1. FInSe in C2/m: ML-HSE06 with spin-orbit coupling where it matters, over all directions effective mass of electrons 0.263 m_e
2. HfO2 in Pbca, O vacancy: ML-r²SCAN with HSE06 band edges (remark: further charges may be stable) (0/+1) thermodynamic transition level above the valence band edge 4.00 eV
3. Sc3La3RuBi2 in P-62m: ML-r²SCAN plasma energy 1.88 eV
4. Ca4O10Ti3 in Fmm2, nitrogen-for-oxygen substitution (NO): ML-r²SCAN with HSE06 band edges (remark: further charges may be stable) (0/+1) thermodynamic transition level above the valence band edge 1.48 eV
5. Na(100) on a rhombohedral Ga2O3(01-12) substrate, lattice match 2: ML-r²SCAN+rVV10 (remark: this method failed a lab check) work of separation 1.10 J/m2
6. interface between Fe(110) and TiO2-terminated BaTiO3(001) (cubic perovskite structure): ML-r²SCAN+rVV10 with HSE06 band edges n-type barrier height 0.04 eV
7. AsBaLi in P-6m2, magnesium-for-lithium substitution (MgLi): ML-r²SCAN+rVV10 with HSE06 band edges (remark: further charges may be stable) (0/+1) thermodynamic transition level above the valence band edge 1.04 eV
8. orthorhombic F6Mo(010) surface: ML-r²SCAN+rVV10 γ_surf 0.11 J/m2
9. Cr2Te3 in Pma2: ML-r²SCAN predicted Eg 0.00 eV
10. CaAl2(OH)6·2H2O in P21/c: ML-HSE predicted Eg 6.69 eV
11. SrAg2Sn in P4/mmm: ML-HSE predicted Eg 0.00 eV
12. amorphous As60La40 oxynitride with 21% N: ML-r²SCAN (remark: a learned potential made the glass) formation energy per atom -2.29 eV atom⁻¹